Calculated results with some random noise added

1. monoclinic HfO2, (Vac_O–Y_Hf) defect complex: approximate DFT-HSE06 pair binding energy (Y_Hf′ + Vac_O^{•} ⇌ (Y_Hf–Vac_O)^{×}, > 0 is attractive) 0.33 eV